Calculated results with some random noise added

## wurtzite GaN in P63mc, vacancy of N next to interstitial H
approximate HSE06 hybrid DFT results
remark: the atom fills the vacancy
(+2/0) defect level above the top of the valence band: 2.11 eV

## MgO in Fm-3m, Li on Mg's site next to Li on Mg's site
approximate HSE06 hybrid DFT results
(0/−1) defect level above the top of the valence band: 0.72 eV

## cuprite Cu2O, Va_Cu–Zn_Cu complex
approximate HSE06 hybrid DFT results
binding energy E_b for E_F at the CBM (energy cost of separating the pair): 0.98 eV

## β-Si3N4 in P63/m, Ge_Si–C_N complex
approximate HSE06 hybrid DFT results
(0/−1) defect level above the top of the valence band: 2.56 eV

## monoclinic ZrO2 in P21/c, Va_O-mediated N_O diffusion, 1- charge state
approximate HSE06 hybrid DFT results
ΔE_m ([0 1 0] direction): 2.42 eV

## alpha-Al2O3 in R-3c, Al vacancy
approximate HSE06 hybrid DFT results
remark: v_Al can rearrange into a lower defect
(0/−1) defect level above the top of the valence band: 1.93 eV

## zircon-type ZrSiO4, Va_O–N_O complex
approximate HSE06 hybrid DFT results
remark: N_O–v_O(+1) has rearranged away from the named sites
binding energy E_b for E_F at midgap (energy cost of separating the pair): 1.53 eV

## 2H-WSe2, P_Se–Cl_Se complex
approximate HSE06 hybrid DFT results
binding energy E_b for Cl_Se^{•} + P_Se′ → (Cl_Se-P_Se)^{×} (energy cost of separating the pair): 0.52 eV

## monoclinic HfO2, Y_Hf–Ba_Hf complex
approximate HSE06 hybrid DFT results
remark: the host may rearrange around Ba_Hf–Y_Hf(+2); the host may rearrange around Ba_Hf(+1); a lower state of Ba_Hf(+1) may be missing; the host may rearrange around Y_Hf(+1)
binding energy E_b for Ba_Hf^{•} + Y_Hf^{•} → (Ba_Hf-Y_Hf)^{••} (energy cost of separating the pair): 0.83 eV

## Ge, P_Ge–N_Ge complex
approximate HSE06 hybrid DFT results
binding energy E_b for N_Ge′ + P_Ge^{•} → (N_Ge-P_Ge)^{×} (energy cost of separating the pair): 0.88 eV

## Al1 N1, N_i defect
approximate HSE06 hybrid DFT results
(−1/−3) defect level above the top of the valence band: 5.3 eV

## CuAu-type In0.5Ga0.5As, Va_Ga–Be_Ga complex, long-range-ordered alloy
approximate HSE06 hybrid DFT results
remark: Be_Ga–v_Ga(0) can rearrange into a lower defect; the host may rearrange around Be_Ga–v_Ga(0); Be_Ga–v_Ga(-1) can rearrange into a lower defect; Be_Ga–v_Ga can rearrange into a lower defect
(0/−1) defect level above the top of the valence band: 0 eV

## Y3Al5O12 in Ia-3d, Li migration by the interstitial mechanism, garnet, charge +1
approximate HSE06 hybrid DFT results
barrier to long-range migration in three dimensions: 0.37 eV

## 2H-WS2 in P63/mmc, O on S's site next to a vacancy of S
approximate HSE06 hybrid DFT results
binding energy E_b for O_S^{×} + Va_S^{×} → (O_S-Va_S)^{×} (energy cost of separating the pair): 0.18 eV

## zinc-blende GaAs in F-43m, N on As's site next to Si on Ga's site
approximate HSE06 hybrid DFT results
binding energy E_b for N_As^{×} + Si_Ga^{•} + 2 e⁻ → (N_As-Si_Ga)′ (energy cost of separating the pair): 0.69 eV

## alpha-quartz SiO2 in P3221, Hf on Si's site next to a vacancy of Si
approximate HSE06 hybrid DFT results
remark: Hf_Si–v_Si(-4) can rearrange into a lower defect; Hf_Si–v_Si(-4) has rearranged away from the named sites; Hf_Si–v_Si(-4) may not be converged; Hf_Si–v_Si can rearrange into a lower defect; v_Si(-4) may not be converged
binding energy E_b for E_F at the CBM (energy cost of separating the pair): 1.84 eV